Compound & Space group & Case & Theory & Remark & Result \\
\hline
amorphous silicon boron zirconium oxide (Si$_{0.51}$B$_{0.26}$Zr$_{0.23}$O$_{1.87}$) & - & - & ML-r²SCAN & a learned potential made the glass & low-frequency dielectric constant 6.13 \\
trigonal TaTi$_{3}$SnTe$_{4}$Se$_{6}$ & P3m1 & - & ML-HSE & - & predicted band-gap energy 0.00 eV \\
rhombohedral NaFeO$_{2}$ & R32 & (11-23)-oriented surface & ML-RPBE & - & RPBE ΔE$_{ads}$(*H) -0.89 eV \\
R-3m Ca2Pt3O8(0001) on P42/ncm AuBr(001), fit 2 & - & - & ML-r2SCAN+rVV10 with HSE06 band edges & - & band offset VBM(film) − VBM(substrate) 0.52 eV \\
ScZr2O3 & P-62m & (10-11) surface & ML-r²SCAN & - & workfunction 3.13 eV \\
amorphous Hf-Al-Zr-O (cation ratio Hf:Al:Zr = 86:9:5) & - & - & ML-r²SCAN & a learned potential made the glass & low-frequency dielectric constant 18.6 \\
tetragonal Mn$_{2}$NiSi$_{3}$ & P4mm & - & ML-r²SCAN & - & predicted band-gap energy 0.00 eV \\
Ta$_{2}$C/Ga$_{2}$AsSb(110) metal-semiconductor junction & - & - & ML-r²SCAN & - & specific interfacial energy 1.31 J m-2 \\
Li9Al4Sn5 & P-3m1 & - & ML-r²SCAN & - & compression modulus 42.1 GPa \\
Ga6SGe5 & C2 & (101) surface & ML-r²SCAN & - & specific surface energy 0.82 J m-2 \\
amorphous Ta55Al28As17 oxide & - & - & an ML model of a learned potential & - & volumetric mass density 5.37 g/cm^3 \\
HfOs/β-Ga$_{2}$O$_{3}$(001) metal-semiconductor junction & - & - & ML-r²SCAN & - & specific interfacial energy -1.11 J m-2 \\
tetragonal TlS$_{2}$ & I-42d & temperature: 300 K & ML-r²SCAN & - & isotopically pure lattice thermal conductivity 0.46 W/mK \\
Si channel with an amorphous Lu$_{0.7}$Zr$_{0.3}$O$_{1.65}$ dielectric & - & - & ML-r2SCAN with hybrid band edges, after melting in r2SCAN & this method failed a lab check & band offset CBM(insulator) − CBM(semiconductor) 1.70 eV \\
ZrTa on amorphous ZrO2 & - & - & ML-r²SCAN & a learned potential made the glass; this method failed a lab check & effective workfunction Φ$_{eff}$ 3.75 eV \\
LaMoO4 & P21/c & - & ML-r²SCAN & - & E$_{f}$ -2.86 eV per atom \\